Estimates for ideal, clean interfaces

{"formula": "trititanium aluminide (0001) [P6₃/mmc]/iridium(111) [Fm3̄m] stack", "xc": "surrogate r²SCAN+rVV10", "work of separation [J/m2]": 6.1}
{"formula": "zinc gallate (111) [Fd3̄m]/calcium magnesium nitride (0001) [P3̄m1] stack", "xc": "surrogate r²SCAN+rVV10", "work of separation [J/m2]": 2.6}
{"formula": "lutetium monosulfide (100) [Fm3̄m]/tantalum diboride (101̄1) [P6/mmm] stack", "xc": "surrogate r²SCAN+rVV10", "work of separation [J/m2]": 1.9}
{"formula": "P63/mmc Ru(10-10) on P-6m2 WC(10-11)", "xc": "surrogate r²SCAN+rVV10", "work of separation [J/m2]": 5.5}
{"formula": "Pm-3m Ti3InN(100) on R-3m NaInSe2(01-12)", "xc": "surrogate r²SCAN+rVV10", "remark": "this method failed a lab check: work of separation", "work of separation [J/m2]": 2.2}
{"formula": "RbTbSe₂(101̄4) [R3̄m]/TbNiSb(110) [F4̄3m] stack", "xc": "surrogate r²SCAN+rVV10", "work of separation [J/m2]": 0.9}
{"formula": "aluminum(111) [Fm3̄m]/magnesium cyanamide (112̄0) [R3̄m] stack", "xc": "surrogate r²SCAN+rVV10", "remark": "this method failed a lab check: work of separation", "work of separation [J/m2]": 0.6}
{"formula": "ZrRh₃(111) [Pm3̄m]/germanium dioxide (101̄0) [P3₁21] stack", "xc": "surrogate r²SCAN+rVV10", "remark": "this method failed a lab check: work of separation", "work of separation [J/m2]": 3.5}
{"formula": "platinum(111) in contact with lithium chloride (001) (rock salt structure)", "xc": "surrogate r²SCAN+rVV10", "remark": "this method failed a lab check: a work of adhesion's change between two substrates", "work of separation [J/m2]": 0.6}
{"formula": "iridium(001) in contact with lithium tantalate (112̄0) (lithium niobate structure)", "xc": "surrogate r²SCAN+rVV10", "remark": "this method failed a lab check: a work of adhesion's change between two substrates", "work of separation [J/m2]": 1.7}
{"formula": "zirconium nitride (100) [Fm3̄m]/zinc tin antimonide (100) [I4̄2d] stack", "xc": "surrogate r²SCAN+rVV10", "remark": "this method failed a lab check: work of separation", "work of separation [J/m2]": 1}
{"formula": "hafnium digermanide (010) [Cmcm]/platinum diarsenide (100) [Pa3̄] stack", "xc": "surrogate r²SCAN+rVV10", "remark": "this method failed a lab check: work of separation", "work of separation [J/m2]": 2.3}